A fitted model's guesses for possibly hypothetical materials (not calculations).

Within ML-r2SCAN+rVV10, Sc2SnSe (No. 38) (remark: without LO-TO splitting) is found to have a highest-frequency Γ mode without LO–TO splitting of 247 1/cm.
collinsite (Ca2Mg(PO4)2·2H2O) was studied in ML-r2SCAN (remark: without LO-TO splitting), where its highest-frequency Γ mode without LO–TO splitting equals 3267 1/cm.
Ag3TbSe3 (No. 148) was studied in ML-r2SCAN (remark: without LO-TO splitting), where its highest-frequency Γ mode without LO–TO splitting equals 177 1/cm.
Within ML-r2SCAN+rVV10, Ga2Cu2Sb4Te3S5 (C2) (remark: without LO-TO splitting) is found to have a highest-frequency Γ mode without LO–TO splitting of 329 1/cm.
Within ML-r2SCAN+rVV10, FeSnTe2S (No. 148) (remark: without LO-TO splitting) is found to have a highest-frequency Γ mode without LO–TO splitting of 296 1/cm.
Fr2(OH)Br (P21/m) was studied in ML-r2SCAN (remark: without LO-TO splitting), where its highest-frequency Γ mode without LO–TO splitting equals 3288 1/cm.
RbBa2Hf2TaO9 (No. 63) was studied in ML-r2SCAN (remark: without LO-TO splitting), where its highest-frequency Γ mode without LO–TO splitting equals 863 1/cm.
Na3Li3Eu4O9 (No. 11) was studied in ML-HSE06 (remark: without LO-TO splitting), where its highest-frequency Γ mode without LO–TO splitting equals 648 1/cm.
Within ML-r2SCAN+U, Sr2MnNi4Te2SO17 (No. 146) (remark: without LO-TO splitting) is found to have a highest-frequency Γ mode without LO–TO splitting of 868 1/cm.
Within ML-r2SCAN, ZnSi2O5 (No. 7) (remark: without LO-TO splitting) is found to have a highest-frequency Γ mode without LO–TO splitting of 1183 1/cm.
Ti2P2S8BrCl (No. 29) was studied in ML-r2SCAN (remark: without LO-TO splitting), where its highest-frequency Γ mode without LO–TO splitting equals 627 1/cm.
barium sulphate (BaSO4) (No. 181) was studied in ML-r2SCAN (remark: without LO-TO splitting), where its highest-frequency Γ mode without LO–TO splitting equals 1173 1/cm.
Within ML-r2SCAN+rVV10, NaAl3Sb2Te2 (No. 1) (remark: without LO-TO splitting) is found to have a highest-frequency Γ mode without LO–TO splitting of 349 1/cm.
Within ML-r2SCAN+rVV10, LiGa2AsS2 (I-4m2) (remark: without LO-TO splitting) is found to have a highest-frequency Γ mode without LO–TO splitting of 425 1/cm.
Within ML-HSE06, BaCdTaN3 (No. 9) (remark: without LO-TO splitting) is found to have a highest-frequency Γ mode without LO–TO splitting of 913 1/cm.
Within ML-r2SCAN+rVV10, Cr3Ge3SbPdSe16 (P21/m) (remark: without LO-TO splitting) is found to have a highest-frequency Γ mode without LO–TO splitting of 300 1/cm.